Compound	Space group	System	Functional	Remark	Result
Gd$_{2}$LiO$_{6}$Ru	P2$_{1}$/c	Ru self-interstitial	an ML model of the study of a defect (r2SCAN, against HSE06's band edges)	further charges may be stable	defect formation energy for a midgap Fermi level, minimized over the allowed atomic chemical potentials 3.03 eV
CeKNiS$_{3}$	Ama2	S self-interstitial, growth conditions giving the lowest defect formation energy	ML-r2SCAN+rVV10 with HSE06 band edges	further charges may be stable	E$_{form}$ (E$_{F}$ at midgap) 0.90 eV